{"compound": "rhombohedral Ti2O3(0001) contact on trigonal SrZn2P2(0001)", "method": "ML-r2SCAN+rVV10 with HSE06 band edges", "remark": "this method failed a lab check", "Schottky barrier to the conduction band [eV]": 0.38}
{"compound": "cubic AuZn(110) contact on tetragonal SnO(001)", "method": "ML-r2SCAN+rVV10 with HSE06 band edges", "remark": "this method failed a lab check", "Schottky barrier to the conduction band [eV]": -0.22}
{"compound": "fcc Cu(110) contact on α-Ge3N4(10-10)", "method": "ML-r2SCAN+rVV10 with HSE06 band edges", "remark": "this method failed a lab check", "Schottky barrier to the conduction band [eV]": 2.04}
{"compound": "delafossite PtCoO2(01-12) contact on NaLaO2(10-14) (R-3m)", "method": "ML-r2SCAN+rVV10 with HSE06 band edges", "remark": "this method failed a lab check", "Schottky barrier to the conduction band [eV]": 3.20}
{"compound": "hexagonal Mg(0001) contact on FeGaTe2(110) (I-42d)", "method": "ML-r2SCAN+rVV10 with HSE06 band edges", "remark": "this method failed a lab check", "Schottky barrier to the conduction band [eV]": 0.63}
{"compound": "orthorhombic Cu2GeTe3(010) contact on cubic CaO(100)", "method": "ML-r2SCAN+rVV10 with HSE06 band edges", "remark": "this method failed a lab check", "Schottky barrier to the conduction band [eV]": 3.45}
{"compound": "Fm-3m Au(111) on Fm-3m PbSe(111), fit 4", "method": "ML-r2SCAN+rVV10 with HSE06 band edges", "remark": "this method failed a lab check", "Schottky barrier to the conduction band [eV]": 0.34}
{"compound": "trigonal Ti6O(10-10) contact on tetragonal Y2Ge2O7(001)", "method": "ML-r2SCAN+rVV10 with HSE06 band edges", "remark": "this method failed a lab check", "Schottky barrier to the conduction band [eV]": 0.87}